Surrogate-model predictions

{"formula": "film of Ti2AlC(0001) on ErMg(100)", "xc": "ML-predicted r2SCAN+rVV10", "work of separation [J m⁻²]": 2.91}
{"formula": "Pm-3m Ti3InN(111) on Fd-3m Ge(111)", "xc": "ML-predicted r2SCAN+rVV10", "remark": "this method failed a lab check: work of separation", "work of separation [J m⁻²]": 2.64}
{"formula": "Fd-3m LiGa(110) on Fm-3m ScB12(110)", "xc": "ML-predicted r2SCAN+rVV10", "work of separation [J m⁻²]": 2.74}
{"formula": "film of Ti(0001) on Hf3AlN(010)", "xc": "ML-predicted r2SCAN+rVV10", "work of separation [J m⁻²]": 4.01}
{"formula": "film of TiAl(110) on DyCl3(021)", "xc": "ML-predicted r2SCAN+rVV10", "remark": "this method failed a lab check: work of separation", "work of separation [J m⁻²]": 0.54}
{"formula": "film of FePt(001) on Lu2Ti2O7(100)", "xc": "ML-predicted r2SCAN+rVV10", "remark": "this method failed a lab check: work of separation", "work of separation [J m⁻²]": 1.66}
{"formula": "P4/mmm Sr2Nb5O9(001) on Pm-3m Sr3SnO(100)", "xc": "ML-predicted r2SCAN+rVV10", "work of separation [J m⁻²]": 1.29}
{"formula": "film of CrSb(10-10) on Ti2GaC(0001)", "xc": "ML-predicted r2SCAN+rVV10", "work of separation [J m⁻²]": 3.11}
{"formula": "C2/m NbSb2(10-1) on P63/mmc Nb4AlC3(0001)", "xc": "ML-predicted r2SCAN+rVV10", "work of separation [J m⁻²]": 2.57}
{"formula": "Fd-3m ZnGa2O4(111) on P63/mmc CuAlO2(11-20)", "xc": "ML-predicted r2SCAN+rVV10", "work of separation [J m⁻²]": 1.92}
{"formula": "P63/mmc VP(10-10) on I4/mmm VNi3(001)", "xc": "ML-predicted r2SCAN+rVV10", "work of separation [J m⁻²]": 4.11}
{"formula": "Pmmn RuB2(110) on P63/mmc GaSe(0001)", "xc": "ML-predicted r2SCAN+rVV10", "remark": "this method failed a lab check: work of separation", "work of separation [J m⁻²]": 0.38}
{"formula": "Sb(0001) on a Mo2B(101) substrate", "xc": "ML-predicted r2SCAN+rVV10", "remark": "this method has passed no lab check, and failed one on pairs that react", "work of separation [J m⁻²]": 2.33}
{"formula": "film of LiPb(10-11) on InSe(0001) [P-6m2]", "xc": "ML-predicted r2SCAN+rVV10", "remark": "this method failed a lab check: work of separation", "work of separation [J m⁻²]": 0.64}
{"formula": "film of TiB(001) on LaGa2(0001)", "xc": "ML-predicted r2SCAN+rVV10", "work of separation [J m⁻²]": 3.08}
{"formula": "Ir(001) on an YPO4(100) substrate", "xc": "ML-predicted r2SCAN+rVV10", "remark": "this method failed a lab check: a work of adhesion's change between two substrates", "work of separation [J m⁻²]": 0.97}